Estimated by a model fitted to DFT

| Crystal | Theory | Remark | Work of separation W_sep [J m⁻²] |
|---|---|---|---|
| LaBi (100)/Ba₂NF (011̄2) stack | estimated r2SCAN+rVV10 | this method failed a lab check: work of separation | 0.4 |
| TiRu (100)/GaP (110) stack | estimated r2SCAN+rVV10 | this method failed a lab check: work of separation | 3.1 |